Estimates, from a fitted model

Columns: ML-estimated thermal conductivity [W/m·K]; ML-estimated average atomic volume [Å³ per atom]; ML-estimated ΔH_f [eV/atom]; ML-estimated shear modulus [GPa]; ML-estimated coefficient of linear thermal expansion [10⁻⁶/K]
CoK6Te4 = 0.97, 38.3, -1.0, 7.6, 27.8
MoEu6O12 = 2.61, 14.04, -3.2, 61, 9.8
Ti2LaAgO6 = 1.51, 11.97, -3.0, 76, 10.0
Yb2ZnS4 = 2.43, 22.8, -1.8, 28.4, 9.0
Cd0.999La0.001F2.001 = 4.13, 13.06, -2.4, 32.5, 19.1
SnNb2S6 [C2/m] = 2.22, 21.1, -0.9, 26.4, 11.6
IrSbTe = 8.0, 21.7, -0.51, 82, 7.7
CCoSn = 23.7, 13.31, 0.19, 81, 9.4
Mo0.79W0.21S0.28Se1.72 = 18.1, 19.86, -0.77, 35.5, 8.7
KMgCo = 17.7, 30.4, 0.10, 7.7, 30.9
In6Tl3SbSe12 = 0.403, 29.0, -0.54, 11.7, 15.2
SnMgP2 [I-42d] = 8.0, 24.7, -0.42, 28.3, 4.6
Cd0.75Zn0.25Te = 2.62, 31.9, -0.52, 16.0, 6.3
ZrK2TeO6 = 6.4, 13.11, -2.4, 99, 8.1
TiNiIn = 5.5, 16.45, -0.37, 56, 12.0
CoZn2F6 = 3.62, 11.61, -2.5, 39.6, 12.5
Ag5CsS3 [P42/mnm] = 0.231, 23.0, -0.39, 13.3, 24.8
Ni4CeSb12 = 7.2, 22.7, -0.32, 46.9, 12.8
CoCa10P6O25Cl2 = 2.11, 13.08, -3.1, 42.6, 12.4
CuYAs = 2.83, 18.85, -1.0, 56, 13.3
Ga4MgSe7 = 1.66, 24.7, -0.9, 20.6, 9.4
SbAg2 = 25.3, 20.4, 0.01, 20.8, 21.5
La2CdSe4 = 1.25, 27.9, -1.8, 22.3, 10.5
YSbCo [F-43m] = 2.66, 20.4, -0.77, 53, 12.0